interface between Ni(111) and NaTaO3(001) (orthorhombic perovskite structure) by ML-r²SCAN+rVV10 (remark: this method failed a lab check) → W_sep 1.18 J m⁻²
interface between CoAl(110) and Y2Si2O7(110) (thortveitite structure) by ML-r²SCAN+rVV10 (remark: this method failed a lab check) → W_sep 1.04 J m⁻²
W(110) on MoO2(010) (tugarinovite structure) by ML-r²SCAN+rVV10 (remark: this method failed a lab check) → W_sep 3.19 J m⁻²
interface between AgMg(110) and ZnGa2O4(001) (spinel structure) by ML-r²SCAN+rVV10 (remark: this method failed a lab check) → W_sep 1.52 J m⁻²
Fe(110) on CaO(001) (rock salt structure) by ML-r²SCAN+rVV10 (remark: this method failed a lab check) → W_sep 1.08 J m⁻²
interface between Ir(111) and Ti2N(111) (anti-rutile structure) by ML-r²SCAN+rVV10 (remark: this method failed a lab check) → W_sep 4.45 J m⁻²
CuPd(110) on CaWO4(001) (scheelite structure) by ML-r²SCAN+rVV10 (remark: this method failed a lab check) → W_sep 0.68 J m⁻²
Ta(110) on NiSi2(111) (fluorite structure) by ML-r²SCAN+rVV10 (remark: this method failed a lab check) → W_sep 3.92 J m⁻²